Estimated by a model fitted to DFT

Within ML-predicted DFT-r2SCAN, Hf diffusing interstitially in aluminum nitride (AlN) (net charge +4) is found to have a migration barrier of 1.86 eV.
Within estimated DFT-r2SCAN, Ba migration by the vacancy mechanism in SiC (space group P63mc) (4H, on Si's site, paired with a vacancy of Si, charge +2) is found to have a migration barrier of 5.03 eV.
Migration of the Pt(Ag)–V(Ag) pair in silver (Ag) was studied in ML-estimated DFT-r2SCAN, where its migration barrier equals 0.9 eV.
Ag on Hf's site next to Be on Hf's site in HfZrO4 (space group Pc) (an ordered alloy) was studied in estimated DFT-HSE06 (remark: shallow levels aren't counted), where its transition level above valence band (-4/-5) equals 2.3 eV.
The Fe-As pair (FeAl–AsO) in sapphire (alumina) was studied in ML-DFT-HSE06, where its binding energy (positive if they attract) (As_O(0) + Fe_Al(0) → As_O–Fe_Al(0)) equals 1.25 eV.
Within ML-estimated DFT-HSE06, the K-K pair (K(i)–K(i)) in alpha-quartz silica (space group P3221) (remark: shallow levels aren't counted) is found to have a transition level above valence band (+2/0) of 5.05 eV.
Within surrogate DFT-HSE06, the C-Mo pair (C(i)–Mo(Ga)) in gallium nitride (GaN) is found to have a binding energy (positive if they attract) (between neutral defects) of 1.58 eV.
The Mn-Al pair (Mn(i)–Al(Ge)) in germanium (Ge) was studied in estimated DFT-HSE06, where its binding energy (positive if they attract) (Al_Ge(-1) + Mn_i(+2) → Al_Ge–Mn_i(+1)) equals 0.89 eV.
Within ML-DFT-HSE06, the Li-vacancy pair (Li(i)–V(Al)) in aluminum arsenide (AlAs) is found to have a binding energy (positive if they attract) (v_Al(-1) + Li_i(+1) → v_Al–Li_i(0)) of 0.85 eV.
Within surrogate DFT-HSE06, the Co-W pair (Co(i)–W(Si)) in silicon (Si) is found to have a binding energy (positive if they attract) (W_Si(+2) + Co_i(+1) → W_Si–Co_i(+3)) of -0.72 eV.
Within ML-predicted DFT-HSE06, the Mn-La pair (MnW–LaW) in 2H-tungsten diselenide (space group P63/mmc) is found to have a binding energy (positive if they attract) (between neutral defects) of 0.87 eV.
The Zr-Be pair (ZrCa–BeCa) in fluorite calcium fluoride was studied in ML-estimated DFT-HSE06, where its binding energy (positive if they attract) (Be_Ca(0) + Zr_Ca(+1) → Be_Ca–Zr_Ca(+1)) equals 0.56 eV.
The Si-Nb pair (SiN–NbSi) in beta-silicon nitride (space group P63/m) was studied in ML-predicted DFT-HSE06 (remark: shallow levels aren't counted), where its transition level above valence band (+1/0) equals 2.69 eV.
Within estimated DFT-HSE06, the In-Fe pair (InHf–FeSi) in hafnon (hafnium silicate) (remark: shallow levels aren't counted) is found to have a transition level above valence band (-2/-3) of 5.12 eV.
The Be-Ti pair (Be(i)–Ti(In)) in bixbyite indium oxide was studied in ML-predicted DFT-HSE06, where its binding energy (positive if they attract) (Fermi level at mid-gap) equals -0.51 eV.
Within surrogate DFT-HSE06, the W-P pair (WZr–PSi) in zircon-type ZrSiO4 (remark: shallow levels aren't counted) is found to have a transition level above valence band (-2/-3) of 6.34 eV.
Within ML-DFT-HSE06, Fe diffusing interstitially in cuprous oxide (Cu2O) (space group Pn-3m) (cuprite, doubly positive) is found to have a migration barrier of 0.56 eV.
As on Ge's site next to interstitial F in zinc-blende SiGe (space group F-43m) (an ordered alloy) was studied in surrogate DFT-HSE06 (remark: shallow levels aren't counted), where its transition level below conduction band (+2/0) equals 1.08 eV.
Within ML-DFT-HSE06, Ta on Si's site next to Y on Si's site in Si2N2O (space group Cmc21) is found to have a binding energy (positive if they attract) (Ta_Si(+1) + Y_Si(+1) → Ta_Si–Y_Si(+2)) of 0.2 eV.
The Li-Ta pair (Li(i)–Ta(Zr)) in monoclinic zirconia was studied in ML-DFT-HSE06, where its binding energy (positive if they attract) (between neutral defects) equals 0.31 eV.
Within ML-estimated DFT-HSE06, the Ti-La pair (TiMo–LaMo) in molybdenite (molybdenum disulfide) (space group P63/mmc) is found to have a binding energy (positive if they attract) (La_Mo(-1) + Ti_Mo(-1) → La_Mo–Ti_Mo(-2)) of -0.02 eV.
Li on Ga's site next to interstitial Be in beta-Ga2O3 (space group C2/m) was studied in ML-estimated DFT-HSE06, where its binding energy (positive if they attract) (Li_Ga(-2) + Be_i(+2) → Li_Ga–Be_i(0)) equals 2.89 eV.
Migration of the Se(Ti)–V(Ti) pair in titanium carbide (TiC) (space group Fm-3m) (rock-salt) was studied in surrogate DFT-r2SCAN, where its migration barrier equals 5.32 eV.
Within ML-predicted DFT-HSE06, the Li-Ag pair (LiMg–AgMg) in magnesium oxide (MgO) is found to have a binding energy (positive if they attract) (between neutral defects) of 0.97 eV.